Predictions of a model fitted to DFT for real and hypothetical materials (not calculations).

crystal; symmetry; system; theory; remark; result
TaAl2; Fd-3m; neutral V_{Al}, Al-rich; ML-r²SCAN; -; E_form 0.91 eV
LaVO4 (lanthanum vanadate); I41/amd; Si_{V}; ML-HSE06; further charges may be stable; (-1/0) thermodynamic transition level above the valence band edge 1.06 eV
CdZnTe2 (001) contacted by V3Rh; -; -; ML-r²SCAN; -; γ_int 1.29 J m-2
1L-InSe in contact with Rh (110); -; -; ML-r2SCAN+rVV10; -; work of adhesion W_adh for rigid separation 1.97 J m-2
CsK3Ba8O10; P-3m1; -; ML-r2SCAN, quasi-harmonic to first order; -; direction-averaged linear expansion coefficient α_L(300 K) computed with the r2SCAN functional 19.0 ppm/K
AuBeAl; F-43m; (110) surface; an ML model of the study of adsorption in HSE06 (starting from r2SCAN's structures); -; hydrogen adsorption energy calculated with the HSE06 hybrid functional -0.41 eV
Co (0001) bonded to C40-structured TaSi2 (0001); -; -; ML-r2SCAN+rVV10; this method failed a lab check; interfacial work of separation 4.69 J m-2
LiCuIn2Sn2S8; Imm2; -; ML-r²SCAN; -; estimated band gap E_g 1.03 eV
KPt3Ge8; R-3; -; ML-r²SCAN; -; incompressibility 92 GPa
CsMgMnPb4AuS7; Cmme; -; ML-GW (G₀W₀@r2SCAN); -; estimated band gap E_g 1.56 eV
ordered Cs1.5Rb0.5PbSn; P23; -; ML-HSE06; -; estimated band gap E_g 1.35 eV
orthorhombic Sr2PdO3 (001)/hexagonal ZnS (0001)A [4H polytype] heterojunction; -; -; ML-r2SCAN+rVV10 with HSE06 band edges; -; valence-band offset (Sr2PdO3 minus ZnS) 1.25 eV
SrYP2Pd6; Pccm; -; ML-r²SCAN; -; intraband plasma frequency 2.99 eV
(11-20)-oriented MgGa4P4S surface; R3m; from the bulk band edges; ML-HSE06; -; ionisation energy 5.74 eV
C9H9ClS2O4; P-1; -; ML-HSE06; -; estimated band gap E_g 3.50 eV
(001)-oriented Ta2CuBi3 surface; P-4m2; -; an ML model of the study of adsorption in HSE06+D4 (starting from r2SCAN's structures); -; energy of adsorption of sulfur from D4-corrected HSE06 -0.93 eV